Surrogate-model predictions

P63/mmc Sr(0001) on Fm-3m PrH2(111); estimated r2SCAN+rVV10; ideal work of separation (W$_{sep}$): 0.79 J m-2
Ni(001)–ruthenium diboride-type RuB$_2$(210) interface; estimated r2SCAN+rVV10 (remark: this method has passed no lab check, and failed one on pairs that react); separation work: 4.1 J m-2
hexagonal Hf$_5$Al$_3$N(10-10) grown on α-Ge$_3$N$_4$(10-10); estimated r2SCAN+rVV10 (remark: this method failed a lab check: work of separation); ideal work of separation (W$_{sep}$): 3.65 J m-2
hexagonal Ru(0001) grown on cubic AuZn(111); estimated r2SCAN+rVV10; ideal work of separation (W$_{sep}$): 3.39 J m-2
cubic Mo$_3$Ga(100) grown on tetragonal NbPd$_3$(001); estimated r2SCAN+rVV10; ideal work of separation (W$_{sep}$): 4.62 J m-2
P63/mmc BaNiO3(11-20)/P2/c MgWO4(010); estimated r2SCAN+rVV10; ideal work of separation (W$_{sep}$): 1.16 J m-2
hexagonal YB$_2$(10-11) grown on tetragonal PtS(101); estimated r2SCAN+rVV10 (remark: this method failed a lab check: work of separation); ideal work of separation (W$_{sep}$): 2.69 J m-2
tetragonal NbP(101) grown on fluorite CaF$_2$(111); estimated r2SCAN+rVV10 (remark: this method failed a lab check: work of separation); ideal work of separation (W$_{sep}$): 0.64 J m-2
tetragonal TaO$_2$(100) grown on tetragonal NdOBr(001); estimated r2SCAN+rVV10 (remark: this method failed a lab check: work of separation); ideal work of separation (W$_{sep}$): 0.31 J m-2
I4/mcm Ni2B(110)/I222 Ag2BaSnSe4(010); estimated r2SCAN+rVV10 (remark: this method failed a lab check: work of separation); ideal work of separation (W$_{sep}$): 2.05 J m-2
monoclinic Pt$_5$Se$_4$(001) grown on cubic Ir(111); estimated r2SCAN+rVV10; ideal work of separation (W$_{sep}$): 2.31 J m-2
orthorhombic Ni$_3$B(001) grown on hexagonal Pd$_2$Si(10-10); estimated r2SCAN+rVV10; ideal work of separation (W$_{sep}$): 3.84 J m-2
hexagonal Sr(0001) grown on orthorhombic MgB$_4$(100); estimated r2SCAN+rVV10 (remark: this method failed a lab check: work of separation); ideal work of separation (W$_{sep}$): 1.69 J m-2
P4/nmm ZrSiS(001) on Fm-3m Ir(100); estimated r2SCAN+rVV10; ideal work of separation (W$_{sep}$): 2.5 J m-2
hexagonal Be(0001) grown on cubic TbHg(111); estimated r2SCAN+rVV10; ideal work of separation (W$_{sep}$): 2.42 J m-2
hexagonal ZnO(11-20) grown on tetragonal XeF$_2$(101); estimated r2SCAN+rVV10; ideal work of separation (W$_{sep}$): 0.53 J m-2